SrMgGe₂P₄ (space group I4̄)
functional: ML-r2SCAN
elastic shear modulus: 21.8 GPa

ScB12 on β-Ga2O3(-201)
functional: ML-r2SCAN
interfacial energy: -1.25 J/m2

Be4SeTe3 (space group P-43m)
functional: ML-HSE06
estimated band gap: 2.65 eV

TaNb₂Pd₉Ru₅Rh₃ (space group Pbam)
functional: ML-r2SCAN
bulk modulus: 242 GPa

a-Mo₃₇Te₆₃
functional: ML-r2SCAN
remark: a learned potential made the glass
formation energy per atom: -0.09 eV per atom

R-3 Mo3Te4(11-20) on Pnma BiCuS2(001)
functional: ML-r²SCAN+rVV10 with HSE06 band edges
remark: this method failed a lab check
Schottky barrier Φ_n: 0.25 eV

amorphous Al39B39Ta22 oxide
functional: ML-r²SCAN+rVV10
remark: a learned potential made the glass
tensile modulus: 81 GPa

RuLi₂SbSe₄ (space group I4̄2m)
functional: ML-r2SCAN
estimated band gap: 0.00 eV

Ba₂NF(101̄4) (R3̄m)/Mg₃Sb₂(0001) (P3̄m1) heterostructure, fit 3
functional: ML-r²SCAN+rVV10 with HSE06 band edges
valence band lineup (film measured from the substrate): -1.08 eV

Sn(101)–single-layer WSSe (Se side down) interface
functional: ML-r²SCAN+rVV10 with HSE06 band edges
remark: this method failed a lab check
Schottky barrier Φ_n: 1.10 eV

cobalt metal (space group I4₁/amd), sulfur dissolved at low concentration
functional: ML-r2SCAN
E_sol relative to the pure solute element: 0.60 eV

Ti₂CCl₂–single-layer PdSe₂ interface
functional: ML-r²SCAN+rVV10 with HSE06 band edges
remark: this method failed a lab check
Schottky barrier Φ_n: 1.02 eV

Ba₆PdAgIn (space group P312)
functional: ML-r2SCAN
bulk modulus: 14.9 GPa

LaScS3 (space group Pnma)
functional: ML-r²SCAN, quasi-harmonic to first order
mean linear thermal expansion coefficient at 300 K from r2SCAN: 10.0 ×10⁻⁶ K⁻¹

AlP/Ge on InP(001)
functional: ML-HSE06 + spin-orbit coupling
remark: this method failed a lab check
conduction band lineup (second layer measured from the first layer): 0.04 eV

BaNbO₃(110) (Pm3̄m) on BaTiO₃(110) (P4mm)
functional: ML-r²SCAN+rVV10
remark: this method failed a lab check
work of separation W_sep: 2.73 J/m2

Pd₅Ir₆Au (space group Immm)
functional: ML-r2SCAN
plasma frequency: 4.88 eV

VMoIr₂ (space group P4/mmm)
functional: ML-r2SCAN
elastic shear modulus: 166 GPa

Ba2H3I (space group P-3m1)
functional: ML-r2SCAN
remark: without LO-TO splitting
maximum zone-center phonon frequency (no LO-TO splitting): 906 cm^-1

Cu₂SiTe₃ (space group Cc), at 300 kelvin
functional: ML-r²SCAN+rVV10
phonon thermal conductivity of the isotopically pure crystal: 7.0 W/mK

stack of two NaSnPO₃F(OH) monolayers
functional: ML-r²SCAN+rVV10
remark: this method failed a lab check
ideal work of separation: 0.565 J/m2

LaTiSbO₆ (space group Pna2₁)
functional: ML-r2SCAN
optical dielectric constant calculated with r2SCAN: 4.69

Cd(0001)–single-layer InSe interface
functional: ML-r²SCAN+rVV10
ideal work of separation (unrelaxed): 0.37 J/m2

Sc₂Co₃Ni₄(100) slab (space group Fmmm)
functional: ML-r2SCAN
vacuum work function: 4.10 eV